Machine-learning estimates for real and hypothetical materials.

Calculations on the rhombohedral NaRhO2 (0001)/rhombohedral La2GeI2 (0001) interface with ML-r²SCAN+rVV10 with HSE06 band edges yield an Ev(NaRhO2) - Ev(La2GeI2) of -0.52 eV.

With ML-HSE06 with spin–orbit coupling, we obtain for the Hg0.5Zn0.3125Mg0.1875Se–ZnxMg1−xTe (x = 0.5) heterointerface, strained to ZnTe (110) (remark: this method failed a lab check) an Ec(Zn0.5Mg0.5Te) - Ec(Hg0.5Zn0.3125Mg0.1875Se) of 1.72 eV.

With ML-r²SCAN, we obtain for the (311) surface plane of half-Heusler CoSnTi a surface energy γ of 1.68 J m⁻².

Calculations on FeMgO12V4 (space group C2/c) with ML-r²SCAN+U (remark: without LO-TO splitting) yield a top zone-centre optical mode of 997 cm-1.

With ML-r²SCAN+U, we obtain for Ra2TcF8 (space group C2/m) a mh of 30.8 m₀.

Calculations on monolayer SnSe on PdBi2 with ML-r²SCAN+rVV10 with HSE06 band edges (remark: this method failed a lab check) yield an n-type Schottky barrier height of 0.60 eV.

Calculations on CaCo2Si2 (space group I4/mmm) with ML-r²SCAN (remark: without LO-TO splitting) yield a top zone-centre optical mode of 402 cm-1.

With ML-r²SCAN+rVV10, we obtain for GeLi6Mg2O3S3 (space group C2/c) (remark: without LO-TO splitting) a top zone-centre optical mode of 653 cm-1.

With ML-r²SCAN, we obtain for Ca2NaO6Re (space group C2/c) an electronic part of the relative permittivity at the r²SCAN level of 3.92.

Calculations on amorphous Ge69C31 oxide with ML-r²SCAN with HSE06's shift (remark: a learned potential made the glass; this method failed a lab check) yield a predicted Tauc optical gap of 5.30 eV.

With ML-r²SCAN+rVV10, we obtain for a film of AgMg (110) on brookite-type TiO2 (001) (remark: this method failed a lab check) an ideal work of separation of 1.39 J m⁻².

With ML-r²SCAN, we obtain for the (111) surface plane of Fe2ScV (space group P4/mmm) a work function φ of 3.77 eV.

With ML-r²SCAN+rVV10, we obtain for a film of CuZn (110) on OsB2 (210) (remark: this method failed a lab check) an ideal work of separation of 2.84 J m⁻².

With ML-r²SCAN+rVV10, we obtain for a hexagonal TaSi2 (10-11)/hexagonal InN (0001)A stack (remark: this method failed a lab check) an ideal work of separation of 3.12 J m⁻².

Calculations on the (112) surface of Mn3Pt4Al (space group I4/mmm) with ML-r²SCAN yield a work function φ of 4.46 eV.

Calculations on Al5Ni6Y (space group P2/m) with ML-r²SCAN yield an ωp of 4.58 eV.

Calculations on NbSc2Zn (space group Cmcm) with ML-r²SCAN, quasi-harmonic to first order yield a direction-averaged linear expansion coefficient αL(300 K) computed with the r2SCAN functional of 10.5 10⁻⁶/K.

With ML-r²SCAN, we obtain for Mn2RhCu4 (space group Cmmm) an ωp of 4.15 eV.

With ML-r²SCAN+U, we obtain for the (10-1) surface of Zn3Ge3H4W3O17 (space group P21/c) a surface energy γ of 0.65 J m⁻².

With ML-r²SCAN, we obtain for amorphous Ta0.88Y0.12O1.644N0.491 (remark: a learned potential made the glass) an energy of formation per atom of -2.43 eV per atom.

Calculations on the tetragonal RbN3 (100)/orthorhombic LaOS (110) interface with ML-r²SCAN+rVV10 with HSE06 band edges yield an Ev(RbN3) - Ev(LaOS) of -2.13 eV.

Calculations on Ti3BO (space group Pmn21) with ML-r²SCAN yield a ΔEf of -1.52 eV per atom.

With ML-r²SCAN+rVV10 with HSE06 band edges, we obtain for Fm-3m Pt(100) on Fm-3m RbF(100), fit 2 (remark: this method failed a lab check) an n-type Schottky barrier height of 4.12 eV.

With ML-r²SCAN+U, we obtain for GdI4K8La3O24 (space group Fm-3m) a ΔEf of -1.94 eV per atom.

Calculations on Sn(AsO4)F (space group Pnma) with ML-r²SCAN+U and HSE06 yield a high-frequency dielectric constant of 2.85.

Calculations on the Si0.5Ge0.375Sn0.125–Si1−xGex (x = 0.84375) heterointerface, strained to Ge0.875Sn0.125 (001) with ML-HSE06 with spin–orbit coupling (remark: this method failed a lab check) yield an Ev(Si0.5Ge0.375Sn0.125) - Ev(Si0.15625Ge0.84375) of -0.17 eV.

With ML-r²SCAN, we obtain for AgSScSe (space group Cmm2) a mh of 0.53 m₀.

Calculations on the Si0.75Ge0.21875Sn0.03125–GaAs1−xPx (x = 0.25) heterointerface, strained to Ge (110) with ML-HSE06 with spin–orbit coupling (remark: this method failed a lab check) yield an Ev(Si0.75Ge0.21875Sn0.03125) - Ev(GaAs0.75P0.25) of 0.19 eV.

Calculations on the (100) surface of Sr2Ti6O13 (space group C2/m) (from the bulk band edges) with ML-r²SCAN+U yield an ionisation energy of 3.26 eV.

With ML-r²SCAN+rVV10, we obtain for amorphous 77MgO-14GeO2-9ZrO2 (mol%) (remark: a learned potential made the glass) a gravimetric density of 3.62 g/cm³.

Calculations on Ge16H12O5Zn (space group P21) with ML-r²SCAN+rVV10 yield a conduction-band effective mass of 0.75 m₀.

With ML-RPBE, we obtain for the (010) surface of Ag2SbTe2 (space group Pm) a surface energy γ of 0.07 J m⁻².